Crystal & Space group & Case & Method & Remark & Result \\
\hline
ScGaGeO5 & No. 55 & (110) facet & ML-r2SCAN & - & ionisation energy 7.30 eV \\
Au5Al4Sn & No. 12 & - & ML-r2SCAN & - & estimated E_g 0.00 eV \\
Sr4P2O9 & P63/m & (10-13) surface & ML-r2SCAN & - & specific surface energy 0.88 J m⁻² \\
interface of SiGe (71.875% Ge) with Si0.78125Ge0.15625Sn0.0625, pseudomorphic on Si0.875Sn0.125(001) & - & - & ML-HSE06 with spin–orbit coupling & this method failed a lab check & valence band offset E_v(first layer) − E_v(second layer) 0.30 eV \\
HfNbNiP & No. 82 & neutral Hf-site vacancy (V_Hf), in the hafnium-rich limit & ML-r2SCAN+rVV10 & - & defect formation energy 3.99 eV \\
Ba2LaAg5S6 & C2/m & Mg on La's site & ML-r2SCAN with HSE06 band edges & further charges may be stable & transition level ε(0/1−) measured from the VBM 0.09 eV \\
MoOF4 & No. 79 & - & ML-GW (G0W0 from r2SCAN) & - & estimated E_g 7.60 eV \\
Tl2CdGeO5 & No. 10 & - & ML-r2SCAN+U & - & estimated E_g 0.98 eV \\
Sr2AgSn5 & No. 63 & - & ML-r2SCAN & - & intraband plasma frequency 3.34 eV \\
tetragonal Mo3B2(100) on a tetragonal Cu2CdSiTe4(001) substrate & - & - & ML-r2SCAN+rVV10 & this method failed a lab check & work of separation W_sep 2.48 J m⁻² \\
KCdCl3 & P63/mmc & (21-30) surface, from the bulk band edges & ML-r2SCAN+U & - & ionisation energy 7.38 eV \\
L12 trinickel silicide (100) on an A15 trichromium silicide (100) substrate & - & - & ML-r2SCAN+rVV10 & this method failed a lab check & work of separation W_sep 5.42 J m⁻² \\
interface of SiGe (6.25% Ge) with SiGe (53.125% Ge), pseudomorphic on Si0.65625Ge0.34375(001) & - & - & ML-HSE06 with spin–orbit coupling & this method failed a lab check & valence band offset E_v(first layer) − E_v(second layer) -0.34 eV \\
Hf3FeSiAg2O10 & No. 1 & - & ML-r2SCAN+U & without LO-TO splitting & maximum zone-center phonon frequency (no LO-TO splitting) 879 cm⁻¹ \\
Os11CuSi12 & No. 143 & - & ML-r2SCAN & - & formation energy per atom -0.33 eV/atom \\
a-ZrO2 covered by crystalline AgTi, interfacial oxygen 4.5 nm⁻² & - & - & ML-r2SCAN & a learned potential made the glass & rigid work of separation 3.74 J m⁻² \\
YGa2Co3Cu3Ni & No. 75 & - & ML-r2SCAN & - & formation energy per atom -0.17 eV/atom \\
InSb2Te4 & No. 63 & - & ML-r2SCAN+rVV10 & - & bulk modulus B_0 38.9 GPa \\
EuGdBeFeH6 & No. 198 & - & ML-r2SCAN & - & electron effective mass m* 2.17 m₀ \\
(HfO2)0.641(MgO)0.254(Ta2O5)0.105 glass & - & - & ML-r2SCAN with HSE06's shift & a learned potential made the glass; this method failed a lab check & estimated optical band gap (Tauc) 5.12 eV \\
YScAl2 & No. 92 & - & ML-r2SCAN & - & intraband plasma frequency 2.33 eV \\
tin(101)/gallium telluride monolayer contact & - & - & ML-r2SCAN+rVV10 with HSE06 band edges & this method failed a lab check & Schottky barrier to the conduction band 0.62 eV \\
(SiO2)0.53(MgO)0.25(TiO2)0.22 glass & - & - & ML-HSE06 & a learned potential made the glass & estimated electronic band gap taking tail states into account 4.46 eV \\
CaZrO3 & P-1 & at 300 K & ML-r2SCAN & - & κ_L (isotopically pure) 5.2 W/mK \\
Na2Li4Ca3Ce3Br24 & P-1 & - & ML-HSE06 & - & estimated E_g 2.13 eV \\
(In2O3)0.419(SnO2)0.368(WO3)0.162(Al2O3)0.051 glass & - & - & ML-r2SCAN+rVV10 & a learned potential made the glass & formation energy relative to the pure elements -1.93 eV/atom \\
glassy Fe67Co14P19 (at.%) & - & - & ML-r2SCAN & a learned potential made the glass & mass density ρ_m 7.33 g/cm³ \\
TlLaSe2 & Fd-3m & (100) surface & ML-r2SCAN+rVV10 & - & ionisation energy 4.55 eV \\
CsNa2TaBH4Cl7 & P-1 & - & ML-r2SCAN+rVV10 & - & hole effective mass m_p* 10.7 m₀ \\
3C-SiC(001) covered by lanthanum monosulfide & - & - & ML-r2SCAN with HSE06 band edges & this method failed a lab check & Schottky barrier to the conduction band 0.67 eV \\
Na2Se2O7 & C2 & (110) surface & ML-r2SCAN & - & specific surface energy 0.24 J m⁻² \\
Ba8Rh2Ag & No. 12 & - & ML-r2SCAN & - & average linear thermal expansion coefficient at 300 K 18.2 ppm/°C \\